These calculated values have been blurred a little, so none is exact.

Modelling an interstitial hydrogen atom at the interface of In0.25Ga0.75N grown on (0001)-oriented GaN (sheet concentration of 2.85×10¹⁴ atoms/cm²) with approximate DFT (r2SCAN), one finds that the segregation energy (from the interior of In0.25Ga0.75N) is -0.06 eV.
Approximate DFT (r2SCAN) predicts the unrelaxed work of separation for a largely disordered Pb3Ca gate on amorphous zirconia (remark: a learned potential made the glass) to be about 1.73 J/m².
Question: For vacancy-assisted diffusion of substitutional tantalum on silver sites in fcc elemental silver (remark: The lowest form has the vacancy as far from the guest as the definition allows, so they may repel, and be kept together only by the definition), what is the activation energy of diffusion in approximate DFT (r2SCAN)? Answer: about 2.01 eV.
The segregation energy from the bulk that approximate r2SCAN (VASP, relaxed) assigns to P_Ge in plane 1 of the a-Ti0.50(Si,Ge)0.50/Si0.5Ge0.5 interface (sample 3, site 4, coordination: 2 Ti + 4 Ge) is about -0.9 eV.
Note on Ru_i migration in θ-aluminium oxide (q = +1, unpaired electrons: 1): upper bound on the migration barrier (within the (2 0 -1) plane) with approximate DFT (r2SCAN) is 2.39 eV.
If approximate r2SCAN (VASP, relaxed) is used for Sb for Si in the film (site 13, with 4 Ti, 1 Ge and 2 Si as neighbours) at a contact of amorphous Ti0.33(Si,Ge)0.67 on Si0.5Ge0.5, sample 1, the resulting shift of the electron barrier is about 0.03 eV.
The segregation energy (from the interior of GaAs) obtained with approximate DFT (r2SCAN) for Ge in place of Al or Ga at the interface of AlAs on GaAs(001) (1.56×10¹⁴ per cm²) is about -0.01 eV.
Property: transition level below conduction band (0/-1); system: the (O_S–V_S) defect complex in 2H-molybdenum(IV) sulfide (P63/mmc); approximate hybrid DFT (HSE06) value: about 0.5 eV.
Checked the approximate r2SCAN with HSE06 band edges hole barrier for nickel germanide on top of InGaP2(110) (remark: this method failed a lab check: a barrier's change between two contacts on one III–V crystal; this method failed a lab check: a barrier's change between two nitrides or other such compounds on Si or Ge) and got about 0.48 eV.
Turning to 1L-MoSSe (S side down) on a vanadium disulfide electrode, the approximate r2SCAN+rVV10 unrelaxed work of separation amounts to about 0.14 J/m².
Question: For the hexagonal InGaO3(10-12)/cubic ScPtSb(110) heterojunction, what is the conduction offset (film less substrate) in approximate r2SCAN+rVV10 with HSE06 band edges? Answer: -1.27 eV.
Going by approximate hybrid DFT (HSE06), the migration barrier (in all three dimensions) for In migration by the vacancy mechanism in C (Fd-3m, diamond-cubic, on C's site, paired with a vacancy of C, charge +1) (remark: At the highest saddle the closed shell isn't the lowest electronic state) should be 10.80 eV.
Density functional theory with approximate DFT (r2SCAN) puts the transition level above valence band (+1/0) for the (Bi_Si–S_Si) defect complex in diamond cubic silicon at about 0.15 eV.
Modelling As_Si at the GaP/Si(001) heterointerface (sheet concentration of 1.69×10¹⁴ atoms/cm²) with approximate DFT (r2SCAN), one finds that the energy relative to the main interface site (in place of Si, in the second atomic layer of Si) is 0.02 eV.
Turning to the Si0.75Ge0.25/Si(001) heterojunction with Tl on an interfacial Ge or Si site (sheet concentration of 1.69×10¹⁴ atoms/cm²) (remark: the alloy is an ordered stand-in), the approximate hybrid DFT (HSE06) segregation energy (from the interior of Si0.75Ge0.25) amounts to 0.04 eV.
We report the approximate DFT (r2SCAN) transition level above valence band (-3/-5) for Ge on La's site next to interstitial O in hexagonal La2O3 (P-3m1) (remark: the host may rearrange around Ge_La–O_i(-3); some electrons of Ge_La–O_i(-5) may be the host's own; the host may rearrange around Ge_La–O_i(-5)) as 3.87 eV.
For Pd_i migration in hexagonal boron nitride (q = 0), the approximate hybrid DFT (HSE06) migration barrier (within the (0 0 1) plane) is 0.20 eV.
This section concerns the In-doped a-Ti0.50Si0.50/Si contact (sample 3, dopant on Si site 1 in plane 3, with 4 Si neighbors), whose segregation energy from the bulk in approximate HSE06+SOC is about -1.53 eV.
